# Predictions of a model fitted to DFT for materials that may not exist (not calculations)

With ML-r²SCAN, we obtain for a (11-21) slab of CaYPt (space group P-62m) a work function Φ of 3.01 eV.
Calculations on ThGaInP2 (space group I-4m2) with ML-r²SCAN yield a bulk modulus of 69 GPa.
Calculations on CrBe4Al (space group P-3m1) with ML-r²SCAN yield a formation energy from the elements of -0.11 eV atom⁻¹.
Calculations on InZn2Te3 (space group C2/m) with ML-r²SCAN yield an estimated band gap Eg of 1.26 eV.
With ML-r²SCAN, we obtain for BaSrGa2Se5 (space group Pca2_1) an estimated band gap Eg of 2.09 eV.
With ML-r2SCAN with HSE06's shift, we obtain for amorphous Si23As26Ga16Se35 (remark: a learned potential made the glass; this method failed a lab check) an estimated Tauc-plot optical bandgap of 1.51 eV.
Calculations on the BaSO4 (100)–Fe (110) interface with ML-r2SCAN+rVV10 with HSE06 band edges yield an n-type Schottky barrier height of 3.02 eV.
Calculations on a-Si24.8Mg7.3Y4.4O63.5 with ML-r²SCAN (remark: a learned potential made the glass) yield an estimated band gap Eg including band-tail states of 4.59 eV.
With ML-r²SCAN, we obtain for K4Sr5La6O16 (space group Pnma) a formation energy from the elements of -2.98 eV atom⁻¹.
Calculations on Sr4PtZn3 (space group Pmm2) with ML-r²SCAN yield a plasma frequency ωp of 3.50 eV.
Calculations on a TaC (100) contact to 1L PbI2 with ML-r2SCAN+rVV10 yield a work of adhesion W_adh for rigid separation of 0.36 J m⁻².
Calculations on a-HfO2 covered by Nb3Co, interfacial oxygen 2 nm⁻² with ML-r²SCAN (remark: a learned potential made the glass; this method failed a lab check) yield an EWF of 3.89 eV.
With ML-RPBE, we obtain for the (30-31) surface of Sc3RuRh2Ga3 (space group P-62m) a RPBE Ead(OOH) of 2.15 eV.
Calculations on ZrVSi on 4H-SiC (0001) with ML-r2SCAN with HSE06 band edges (remark: this method failed a lab check) yield an n-type Schottky barrier height of 1.32 eV.
Calculations on Al3Sc(111) on TiO2(001) (brookite structure) with ML-r2SCAN+rVV10 with HSE06 band edges yield an n-type Schottky barrier height of 0.27 eV.
Calculations on Ba8Ni2Ga (space group Cm) with ML-r²SCAN yield a formation energy from the elements of -0.01 eV atom⁻¹.
Calculations on KLiSr4Sb2O2 (space group P2/m) with ML-r2SCAN+rVV10 yield an estimated band gap Eg of 1.27 eV.
Calculations on amorphous zirconium-tellurium-sulfur (38 at.% Zr, 58 at.% Te and 4 at.% S) with ML-r2SCAN+rVV10 (remark: a learned potential made the glass) yield an E_form of -0.73 eV atom⁻¹.
Calculations on a single silver impurity atom in Nb (space group P6_3/mmc) with ML-r²SCAN yield a solution energy E_sol (elemental solute reference) of 0.68 eV.
With ML-r²SCAN, we obtain for Y4SO3 (space group Fddd) an estimated band gap Eg of 0.00 eV.
With ML-r²SCAN, we obtain for Cs3Al2H9 (space group P6_3/mmc) a high-frequency dielectric constant of 2.98.
With ML-r²SCAN, we obtain for a dilute Sr solute in Co (space group Im-3m) a solution energy E_sol (elemental solute reference) of 4.74 eV.
Calculations on Pd3B on SiGe (110) with ML-r2SCAN with HSE06 band edges (remark: this method failed a lab check) yield an n-type Schottky barrier height of 0.74 eV.
With ML-r²SCAN, we obtain for a (10-12) slab of ErSi2Ag5Pt7 (space group P3m1) a surface energy σ of 1.35 J m⁻².